Estimates for ideal, clean interfaces

We ran ML-estimated r2SCAN+rVV10 on Dy(0001) with a Zr2Ni(110) overlayer and found that its work of separation is 2.92 J/m².
When P-6m2 MoP(0001) on Pnma Pd3B(001) is calculated with ML-estimated r2SCAN+rVV10, the work of separation is 4.01 J/m².
When CrO2(101) with a HoTe(100) overlayer is calculated with ML-estimated r2SCAN+rVV10, the work of separation is 2.64 J/m².
We ran ML-estimated r2SCAN+rVV10 on CuAl2(110) with a Sn(100) overlayer and found that its work of separation is 1.39 J/m².
We ran ML-estimated r2SCAN+rVV10 on Pb(001) bonded to Ta2O5(111) (remark: this method failed a lab check: a work of adhesion's change between two substrates) and found that its work of separation is 0.4 J/m².
We ran ML-estimated r2SCAN+rVV10 on Pm-3m RuAl(100) on P63/mmc Re(10-10) and found that its work of separation is 5.62 J/m².
When Mg2Ge(110) with a NiSb2(101) overlayer is calculated with ML-estimated r2SCAN+rVV10 (remark: this method failed a lab check: work of separation), the work of separation is 1.21 J/m².
When Fm-3m Pd(111) on I-42d AgAlSe2(110) is calculated with ML-estimated r2SCAN+rVV10 (remark: this method failed a lab check: work of separation), the work of separation is 1.78 J/m².